Approximate values from a learned model

Within ML-r²SCAN with HSE06 band edges, a S self-interstitial (S_i) in hexagonal CdS [P63mc, hexagonal] (growth conditions most conducive to defect formation) (remark: further charges may be stable) is found to have a formation energy with Fermi level in mid gap of 1.47 eV. The H interstitial (H_i) in rhombohedral ScBO3 [R-3c, rhombohedral] was studied in an ML model of the study of a defect (r²SCAN, against HSE06's band edges) (remark: further charges may be stable), where its defect's formation energy in mid-gap, under the growth that favours it equals 1.38 eV.